- Ta5Sn15Pt12Rh3W in Pmmm: ML-r2SCAN imaginary dielectric function ε2 (interband only) at 1.25 eV 27
- BaSc2As2O in P4/mmm: ML-r2SCAN imaginary dielectric function ε2 (interband only) at 1.25 eV 4.5
- Ru2TiSn in P63/mmc: ML-r2SCAN+rVV10 imaginary dielectric function ε2 (interband only) at 1.25 eV 24
- La3Rh2Ru2Si4 in Immm: ML-r2SCAN imaginary dielectric function ε2 (interband only) at 1.25 eV 23
- Ca6U2In9Ge3Pt13 in R3m: ML-r2SCAN imaginary dielectric function ε2 (interband only) at 1.25 eV 30
- SrMg3Ir in P4/nmm: ML-r2SCAN imaginary dielectric function ε2 (interband only) at 1.25 eV 7
- Hf2Pd3Al in Cmmm: ML-r2SCAN imaginary dielectric function ε2 (interband only) at 1.25 eV 24
- Y2PtAuIn4 in Amm2: ML-r2SCAN imaginary dielectric function ε2 (interband only) at 1.25 eV 32
- LaNbSi3 in P6_3/mmc: ML-r2SCAN imaginary dielectric function ε2 (interband only) at 1.25 eV 19
- YAlPtZn in F-43m: ML-r2SCAN imaginary dielectric function ε2 (interband only) at 1.25 eV 36
- Yb2InBiAs in P1: ML-r2SCAN+rVV10 imaginary dielectric function ε2 (interband only) at 1.25 eV 14
- LaRhPtIn in P4/mmm: ML-r2SCAN imaginary dielectric function ε2 (interband only) at 1.25 eV 23
- SrCa3Y4Ge4O2 in I4/mmm: ML-r2SCAN+U imaginary dielectric function ε2 (interband only) at 1.25 eV 11
- ScTl3 in P6_3/mmc: ML-r2SCAN imaginary dielectric function ε2 (interband only) at 1.25 eV 40
- LaY4Ag5 in P4/mmm: ML-r2SCAN imaginary dielectric function ε2 (interband only) at 1.25 eV 13
- BaMg2In2Ge2 in R-3m: ML-r2SCAN imaginary dielectric function ε2 (interband only) at 1.25 eV 21
- ErRh2Si2 in I4/mmm: ML-r2SCAN imaginary dielectric function ε2 (interband only) at 1.25 eV 27
- Cr2Rh9Al in P-4: ML-r2SCAN imaginary dielectric function ε2 (interband only) at 1.25 eV 62
- Cu3Be8Si in P3m1: ML-r2SCAN imaginary dielectric function ε2 (interband only) at 1.25 eV 27
- La2Pd3RhSn4 in P-4m2: ML-r2SCAN imaginary dielectric function ε2 (interband only) at 1.25 eV 21
- Mn3V4SbAu8 in P-4m2: ML-r2SCAN imaginary dielectric function ε2 (interband only) at 1.25 eV 28
- Sc8NiRu3Rh4 in P-1: ML-r2SCAN+rVV10 imaginary dielectric function ε2 (interband only) at 1.25 eV 24
- Zr2TiV in P4/mmm: ML-r2SCAN imaginary dielectric function ε2 (interband only) at 1.25 eV 27
- Ca4MgB3N6 in Im-3m: ML-r2SCAN imaginary dielectric function ε2 (interband only) at 1.25 eV 1.8
- ScRhAu2 in Cmcm: ML-r2SCAN imaginary dielectric function ε2 (interband only) at 1.25 eV 27
- Th3Ga6Ge2B6C6 in P4mm: ML-r2SCAN imaginary dielectric function ε2 (interband only) at 1.25 eV 20
- Ta12GeSbS in Aem2: ML-r2SCAN imaginary dielectric function ε2 (interband only) at 1.25 eV 35
- Zr3Ni2O4 in P63/mmc: ML-r2SCAN imaginary dielectric function ε2 (interband only) at 1.25 eV 13
- ScFeRu2 in R-3m: ML-r2SCAN imaginary dielectric function ε2 (interband only) at 1.25 eV 56
- Pt8Ge2C in C2/m: ML-r2SCAN imaginary dielectric function ε2 (interband only) at 1.25 eV 34
- Ba3La4Mg3Al6Au8 in R-3m: ML-r2SCAN imaginary dielectric function ε2 (interband only) at 1.25 eV 28
- Zr2GaCu13PdAu2 in P1: ML-r2SCAN imaginary dielectric function ε2 (interband only) at 1.25 eV 34